Sn8Al23Cr [R-3], (0001) facet
functional: ML-RPBE
RPBE adsorption energy of C: 2.83 eV

ScHf4N6 [Cmcm], (130) surface
functional: ML-RPBE
RPBE adsorption energy of O: -1.03 eV

Co7Pb2 [P-3m1], (10-10) surface
functional: an ML model of the study of adsorption in HSE06 (starting from r2SCAN's structures)
O adsorption energy (HSE06): 0.78 eV

ZnCu2Ti [F-43m], (111) facet
functional: ML-RPBE
RPBE adsorption energy of H: -0.52 eV

Ac2NiPtC4 [C2], (001) surface
functional: ML-RPBE
RPBE adsorption energy of H: -0.45 eV

Hf4C3 [C2/m], (100) facet
functional: ML-DFT (r2SCAN)
r²SCAN ΔE_ads(F): -3.36 eV

Fe8Mn3Ti6Si2Ge [P-1], (10-1) facet
functional: ML-DFT (r2SCAN)
CO adsorption energy (r2SCAN): -2.83 eV

LiBiSe [P213], (100) facet
functional: ML-RPBE
RPBE adsorption energy of H: 0.45 eV

IrNb [Pmma], (101) facet
functional: an ML model of the study of adsorption in HSE06+D4 (starting from r2SCAN's structures)
energy change on nitrogen adsorption using the HSE06 hybrid functional with Grimme's D4 dispersion: -1.88 eV

Ga2RuMn [P4/mmm], (111) facet
functional: ML-BEEF-vdW, on RPBE's structures
adsorption energy ΔE_O calculated with the BEEF-vdW functional: -0.04 eV

Na2ZnPtO4 [P2/m], (001) surface
functional: ML-RPBE
energy of adsorption of OH (GGA-RPBE): 0.59 eV

TcMo2VU8 [Imm2], (010) facet
functional: ML-RPBE
RPBE adsorption energy of N: -2.00 eV